Y3Ge4(001) covered by TiAl(110) by ML-r2SCAN+rVV10 => contact potential difference 0.35 eV
V3Si(110) covered by Al(111) by ML-r2SCAN+rVV10 => contact potential difference 0.25 eV
TiAlN2(001) [rock salt (100)] covered by In(101) by ML-r2SCAN+rVV10 => contact potential difference 2.31 eV
CrB(010) covered by TiN(100) by ML-r2SCAN+rVV10 => contact potential difference -1.42 eV
bcc W(110) covered by Cu6Sn5(110) by ML-r2SCAN+rVV10 => contact potential difference -0.53 eV
CaTi2O4(001) covered by In(101) by ML-r2SCAN+rVV10 => contact potential difference 1.30 eV
Fm-3m Rh(111) on P4/mmm NbIr(100) by ML-r2SCAN+rVV10 => contact potential difference 0.86 eV
ThP(100) covered by WB(001) by ML-r2SCAN+rVV10 => contact potential difference 1.86 eV
Ti3Al(10-10) covered by RuAl(111) by ML-r2SCAN+rVV10 => contact potential difference 0.81 eV
Nb4O5(100) covered by Zr2Se(010) by ML-r2SCAN+rVV10 => contact potential difference -0.50 eV
Nb4O5(100) covered by Ti5Al2C3(0001) by ML-r2SCAN+rVV10 => contact potential difference 0.52 eV
LaNi2(111) covered by Ti5Si4(001) by ML-r2SCAN+rVV10 => contact potential difference 0.74 eV
CoS2(100) covered by Al(111) by ML-r2SCAN+rVV10 => contact potential difference -0.68 eV
YB4(100) covered by TmTl(110) by ML-r2SCAN+rVV10 => contact potential difference -0.06 eV
Co2MnSi(111) covered by LaPd3(100), fit 2 by ML-r2SCAN+rVV10 => contact potential difference 0.80 eV
MnIr(112) covered by Rh(110) by ML-r2SCAN+rVV10 => contact potential difference 0.28 eV
Nb2AlC(0001) covered by Rh(100) by ML-r2SCAN+rVV10 => contact potential difference 0.35 eV
IrO2(110) covered by Ru(0001) by ML-r2SCAN+rVV10 => contact potential difference -0.97 eV
PdCu3(100) covered by Al(100) by ML-r2SCAN+rVV10 => contact potential difference -0.45 eV
P21/c Pt5Se4(001) on Fm-3m CoSi2(110), fit 3 by ML-r2SCAN+rVV10 => contact potential difference 0.33 eV
CoSi2(110) covered by Ac(110) by ML-r2SCAN+rVV10 => contact potential difference -2.21 eV
CuAl2(211) covered by LuMg(111) by ML-r2SCAN+rVV10 => contact potential difference -1.43 eV
Ag3Sn(100) covered by HfSi2(010) by ML-r2SCAN+rVV10 => contact potential difference -0.60 eV
Fm-3m ThP(100) on Fm-3m Ca(111) by ML-r2SCAN+rVV10 => contact potential difference -0.25 eV